Calculated results with some random noise added

| compound | symmetry | system | functional | remark | result |
|---|---|---|---|---|---|
| β-gallium(III) oxide | No. 12 | defect pair of substitutional nitrogen on the oxygen site and substitutional germanium on the gallium site | approximate HSE06 | - | transition level ε(2+/+) measured down from the CBM 3.23 eV |
| rhombohedral LAO | - | defect pair of an oxygen vacancy and substitutional nitrogen on the oxygen site | approximate HSE06 | N_O–v_O(+6) may not be converged; N_O–v_O(+5) may not be converged | transition level ε(6+/5+) measured down from the CBM 4.56 eV |
| h-BN | P63/mmc | C on N's site next to C on N's site | approximate HSE06 | - | transition level ε(−/2−) measured down from the CBM 1.59 eV |
| monoclinic zirconium dioxide | No. 14 | defect pair of substitutional niobium on the zirconium site and substitutional carbon on the oxygen site | approximate HSE06 | - | transition level ε(−/2−) measured down from the CBM -0.06 eV |